Approximate values: calculated results with some random noise added.

Question: For the complex formed by a La atom occupying a Hf lattice site and a C atom occupying an O lattice site (LaHf–CO) in monoclinic hafnium oxide, what is the metastable transition level above valence band (+1/0) in approximate r2SCAN? Answer: about 2.5 eV.
The free energy of segregation to grain boundaries for the Re impurity in Rh at T = 500 K, according to approximate r2SCAN, is 0.00 eV.
Q: What is the approximate r2SCAN activation energy of diffusion for migration of the Pt(W)–V(W) pair in tungsten (No. 229, bcc)? A: about 4.89 eV.
With exchange and correlation described by approximate r2SCAN, the segregation energy at the deepest site for W in Pd at 600 K is about -0.43 eV.
